* PV in Fd-3m, P migration by the vacancy mechanism, path: the easiest: ML-r2SCAN on a learned potential's paths E_mig 1.4 eV
* La2Bi4PtAu in P4/nmm, (110) surface: ML-r2SCAN+rVV10 γ_surf 0.8 J/m^2
* MgNiPt2O6 in Cmmm: ML-r2SCAN+U static k value 12
* MnYSi2 in Cmcm: ML-GGA-PBEsol intrinsic resistivity at 300 K 83 μΩ·cm